Approximate values from a learned model for possibly hypothetical materials.

Crystal, Space group, Case, Theory, Remark, Result
TaY3O7, No. 20, "Cl_O center, in the growth regime where the defect forms most readily", ML-r2SCAN with HSE06 band edges, further charges may be stable, ΔH_f (E_F = E_VBM + E_g/2) 0.66 eV
PdTiSe2, C2/m, "Ti vacancy, in the growth that favours it most", ML-r2SCAN with HSE06 band edges, further charges may be stable, ΔH_f (E_F = E_VBM + E_g/2) 1.14 eV
FeSi4As4, P1, "interstitial Li, in the growth that favours it most", ML-r2SCAN with HSE06 band edges, further charges may be stable, ΔH_f (E_F = E_VBM + E_g/2) 0.89 eV
AgBaSb, No. 194, "O_Sb center, in the growth regime where the defect forms most readily", ML-r2SCAN+rVV10 with HSE06 band edges, further charges may be stable, ΔH_f (E_F = E_VBM + E_g/2) 2.93 eV
CsTmS2, R-3m, "P on S's site, in the growth that favours it most", ML-r2SCAN+rVV10 with HSE06 band edges, further charges may be stable, ΔH_f (E_F = E_VBM + E_g/2) 1.47 eV
Ag2In3Sc3As4Se4, No. 173, "Te_As center, in the growth regime where the defect forms most readily", ML-r2SCAN with HSE06 band edges, further charges may be stable, ΔH_f (E_F = E_VBM + E_g/2) 0.90 eV
ordered Mg0.25Cd0.75Te, No. 121, "Co_Mg center, in the growth regime where the defect forms most readily", ML-r2SCAN+rVV10 with HSE06 band edges, further charges may be stable, ΔH_f (E_F = E_VBM + E_g/2) 0.46 eV
ScCuSrSe2S, No. 63, "Rh_Sr center, in the growth regime where the defect forms most readily", ML-r2SCAN with HSE06 band edges, further charges may be stable, ΔH_f (E_F = E_VBM + E_g/2) 1.51 eV
InZn6Sc3Se9S3, No. 7, "V_Se center, in the growth regime where the defect forms most readily", ML-r2SCAN with HSE06 band edges, further charges may be stable, ΔH_f (E_F = E_VBM + E_g/2) 2.02 eV
Nb2ZnBa3O9, No. 164, "H_i center, in the growth regime where the defect forms most readily", ML-r2SCAN with HSE06 band edges, further charges may be stable, ΔH_f (E_F = E_VBM + E_g/2) 0.40 eV
Pb2CaO3, No. 62, "V_Pb center, in the growth regime where the defect forms most readily", ML-r2SCAN with HSE06 band edges, further charges may be stable, ΔH_f (E_F = E_VBM + E_g/2) 1.78 eV
Al2CaSb2O7, No. 155, "V_O center, in the growth regime where the defect forms most readily", ML-r2SCAN with HSE06 band edges, further charges may be stable, ΔH_f (E_F = E_VBM + E_g/2) 2.54 eV
GaAs, No. 157, "V_As center, in the growth regime where the defect forms most readily", ML-r2SCAN+rVV10 with HSE06 band edges, further charges may be stable, ΔH_f (E_F = E_VBM + E_g/2) 2.62 eV
NbMg2LaN4, No. 31, "Li_Mg center, in the growth regime where the defect forms most readily", ML-r2SCAN with HSE06 band edges, further charges may be stable, ΔH_f (E_F = E_VBM + E_g/2) 0.98 eV
InBa3Sb2P5, No. 9, Ba_P center, "an ML model of the study of a defect (r2SCAN, against HSE06's band edges, with one trapped carrier's self-interaction removed)", further charges may be stable, E_f(defect) at E_F = (E_V + E_C)/2 for the most favorable chemical potentials 2.58 eV
HfNb3O6, R-3, "Sb on O's site, in the growth that favours it most", ML-r2SCAN with HSE06 band edges, further charges may be stable, ΔH_f (E_F = E_VBM + E_g/2) 3.06 eV
CuHoS2, No. 62, "P_S center, in the growth regime where the defect forms most readily", ML-r2SCAN with HSE06 band edges, further charges may be stable, ΔH_f (E_F = E_VBM + E_g/2) 1.16 eV
Yb2O3, No. 12, "Ca_Yb center, in the growth regime where the defect forms most readily", ML-r2SCAN with HSE06 band edges, further charges may be stable, ΔH_f (E_F = E_VBM + E_g/2) 0.16 eV
Ag2GeSe2S, No. 36, Pd_i center, "an ML model of the study of a defect (r2SCAN+rVV10, against HSE06's band edges)", further charges may be stable, E_f(defect) at E_F = (E_V + E_C)/2 for the most favorable chemical potentials 1.11 eV
MoZnBa2O6, No. 87, "Li_Zn center, in the growth regime where the defect forms most readily", ML-r2SCAN with HSE06 band edges, further charges may be stable, ΔH_f (E_F = E_VBM + E_g/2) 0.05 eV
La4Si2O7Se3, I41/amd, "V on La's site, in the growth that favours it most", ML-r2SCAN with HSE06 band edges, further charges may be stable, ΔH_f (E_F = E_VBM + E_g/2) 1.35 eV
Bi2CaO4, No. 12, "Tm_Bi center, in the growth regime where the defect forms most readily", ML-r2SCAN with HSE06 band edges, further charges may be stable, ΔH_f (E_F = E_VBM + E_g/2) 0.97 eV
Zn3Se2Te, Cc, "Te on Se's site, in the growth that favours it most", ML-r2SCAN with HSE06 band edges, further charges may be stable, ΔH_f (E_F = E_VBM + E_g/2) 0.07 eV
ordered Mg0.2Cd0.8S, No. 160, "Mg_Cd center, in the growth regime where the defect forms most readily", ML-r2SCAN+rVV10 with HSE06 band edges, further charges may be stable, ΔH_f (E_F = E_VBM + E_g/2) -0.01 eV
As2Te3, No. 166, Se_i center, "an ML model of the study of a defect (r2SCAN+rVV10, against HSE06's band edges)", further charges may be stable, E_f(defect) at E_F = (E_V + E_C)/2 for the most favorable chemical potentials 1.63 eV
HfS2, No. 227, "Co_Hf center, in the growth regime where the defect forms most readily", ML-r2SCAN with HSE06 band edges, further charges may be stable, ΔH_f (E_F = E_VBM + E_g/2) 1.70 eV
La2MgZnTe5, Cmc21, "interstitial H, in the growth that favours it most", ML-r2SCAN+rVV10 with HSE06 band edges, further charges may be stable, ΔH_f (E_F = E_VBM + E_g/2) 1.64 eV
ScAs, F-43m, "interstitial As, in the growth that favours it most", ML-r2SCAN+rVV10 with HSE06 band edges, further charges may be stable, ΔH_f (E_F = E_VBM + E_g/2) 1.89 eV
CuYTeS, No. 14, "Cl_S center, in the growth regime where the defect forms most readily", ML-r2SCAN with HSE06 band edges, further charges may be stable, ΔH_f (E_F = E_VBM + E_g/2) 0.94 eV
CdTe, No. 216, "In_Cd center, in the growth regime where the defect forms most readily", ML-r2SCAN+rVV10 with HSE06 band edges, further charges may be stable, ΔH_f (E_F = E_VBM + E_g/2) -0.05 eV
Na6Cd2Ge2W3Se4S8, No. 42, "F_Se center, in the growth regime where the defect forms most readily", ML-r2SCAN with HSE06 band edges, further charges may be stable, ΔH_f (E_F = E_VBM + E_g/2) 1.54 eV
Nb2SbS10, P21212, "F on S's site, in the growth that favours it most", ML-r2SCAN+rVV10 with HSE06 band edges, further charges may be stable, ΔH_f (E_F = E_VBM + E_g/2) 1.08 eV